Approximate values: calculated results with some random noise added.

Result for O migration by the vacancy mechanism in TiC (Fm-3m, rock-salt, on C's site, paired with a vacancy of C), approximate r²SCAN level, migration barrier (in all three dimensions): 3.22 eV.
Method: approximate r2SCAN+rVV10 with HSE06 band edges; property: electron barrier from the lower sheet into the upper; structure: a SbI3/ZrS2 heterobilayer; value: about 0.60 eV.
If approximate r2SCAN+rVV10 is used for FeSe2(101) on top of Ge3N4(10-10), the resulting work of separation is 0.38 J/m².
[approximate r²SCAN] The partition energy (inside Si less inside Si0.75Ge0.25) for the O interstitial at the interface between the Si layer and the underlying Si0.75Ge0.25(001) (1.66·10¹⁴ at./cm²) (remark: the alloy is an ordered stand-in; a nearly equal site gives another shift) is about 0.15 eV.
Question: For a ZrNI/MoSi2N4 heterobilayer (remark: this method failed a lab check: barrier for holes), what is the hole barrier from the lower sheet into the upper in approximate r2SCAN+rVV10 with HSE06 band edges? Answer: about -0.7 eV.
For the binding energy (positive if they attract) (between neutral defects) of an In-vacancy complex (In_{Ge}–V_{Ge}) in diamond-cubic Ge (Fd-3m), approximate HSE06 yields 1.48 eV.
Based on approximate r2SCAN (Ansatz, on a learned potential's structure, mesh ang: 32), the segregation energy per defect for a Σ5(310) grain boundary in Mo with C at interstitial site 1, O at interstitial site 2 and substitutional C at the tight site is estimated at -1.61 eV.
The short answer is that the approximate HSE06 binding energy (positive if they attract) (between neutral defects) for a substitutional Al dopant adjacent to a substitutional Al dopant (Al_{Ge}–Al_{Ge}) in alpha-Ge (remark: Al_Ge–Al_Ge(0) may not be converged) is about -0.1 eV.
System: InSe(0001) (P63/mmc) on top of K2Pt(111); functional: approximate r2SCAN+rVV10; work of separation: about 0.60 J/m².
For the junction between In0.0625Ga0.9375As0.125Sb0.875 and InAs, coherently strained to (001)-oriented InAs, the electron barrier from the first layer into the second expected from approximate HSE06 + spin-orbit coupling is about -0.50 eV.
The approximate r2SCAN+rVV10 with HSE06 band edges number for the conduction offset (film less substrate) of R3m InSe(0001) on Pnma SrGd2O4(001) (remark: 4f levels left out) is -3.6 eV.
Modelling Si on B's site next to a vacancy of N in BN (F-43m) (remark: v_N can rearrange into a lower defect) with approximate HSE06, one finds that the binding energy (positive if they attract) (between neutral defects) is about 5.58 eV.
Within the approximate r2SCAN (VASP, unrelaxed, k points: 2, spin orbit: False) approximation, the shift of the electron barrier for In for Si in plane 2 (site 1, with 1 Ge and 3 Si as neighbours) at a contact of amorphous Ti0.33(Si,Ge)0.67 on Si0.5Ge0.5, sample 4 takes the value 0.4 eV.
For an interfacial Ge impurity occupying the Al, Ga or In site in the In0.5Al0.5P-on-In0.5Ga0.5P(001) heterostructure (1.55·10¹⁴ at./cm²), the partition energy (inside In0.5Al0.5P less inside In0.5Ga0.5P) expected from approximate HSE06 is about -0.01 eV.
For the migration barrier (along [1 0 1]) of migration of the Ti interstitial in monoclinic ZrO2 (q=+4), approximate r²SCAN yields about 2.20 eV.
